compound & space group & system & functional & remark & result \\
\hline
TiIr3 on AlGaSb2(110) & - & - & ML-r2SCAN with HSE06 band edges & this method failed a lab check & E$_{c}$ − E$_{F}$ at the interface 0.5 eV \\
ZnBe4Se5 & I-4m2 & temperature: 300 & ML-r2SCAN+rVV10 & - & r2SCAN-BTE orientationally averaged lattice thermal conductivity at 300 K in the isotopically pure limit 36 W/m-K \\
RuO$_{2}$/In$_{2}$AsP(110) contact & - & - & ML-DFT-r2SCAN & - & interfacial energy σ -2.0 J m-2 \\
Zn3(BO3)2 & R3c & - & ML-DFT-HSE06 & - & estimated E$_{gap}$ 4.7 eV \\
Nb3WIr4 & Pmmm & - & ML-DFT-r2SCAN & - & ω$_{p}$ 6.8 eV \\
Ta(110) on VSi-ended V3Si(001) (A15 structure) & - & - & ML-r2SCAN+rVV10 & this method failed a lab check & work of separation (WoS) 4.8 J m-2 \\
junction between In$_{0.1875}$Al$_{0.375}$Ga$_{0.4375}$As and In$_{0.3125}$Al$_{0.6875}$As, coherently strained to (001)-oriented In$_{0.375}$Al$_{0.625}$As & - & - & ML-HSE06 with spin–orbit coupling & this method failed a lab check & conduction-band edge of the second layer above that of the first layer 0.3 eV \\
Sr16La12Cu3Au & Pmm2 & - & ML-DFT-r2SCAN & - & ω$_{p}$ 1.2 eV \\
InGa$_{9}$Fe$_{2}$O$_{18}$ & No. 148 & - & ML-DFT-HSE06 & - & estimated E$_{gap}$ 3.9 eV \\
Ag47BiS24 & Amm2 & - & ML-DFT-HSE06 & - & ε$_{∞}$ 7.6 \\
(10$\bar{1}$4)-oriented ScIn(GaO$_{3}$)$_{2}$ surface & No. 148 & from the bulk band edges & ML-DFT-HSE06 & - & IP 8.3 eV \\
Lu$_{2}$Mn$_{3}$Si$_{4}$ & No. 62 & - & ML-DFT-r2SCAN & - & ω$_{p}$ 1.3 eV \\
BaLiVTe$_{3}$ & No. 11 & - & ML-r2SCAN+rVV10 & - & ω$_{p}$ 0.8 eV \\
Be$_{0.8}$Dy$_{0.2}$O$_{1.1}$–4H-SiC interface & - & - & ML-r2SCAN with hybrid band edges & a learned potential made the glass; this method failed a lab check; 4f levels left out & electron injection barrier 1.4 eV \\
orthorhombic Gd$_{3}$NbO$_{7}$(100)/cubic CdTe(110) interface & - & - & ML-r2SCAN+rVV10 with HSE06 band edges & 4f levels left out & valence-band edge of the film above that of the substrate -2.4 eV \\
amorphous Pb-Si-Al-Ti-O (cation ratio Pb:Si:Al:Ti = 55:25:12:8) & - & - & ML-r2SCAN+rVV10 & a learned potential made the glass & elastic modulus 43 GPa \\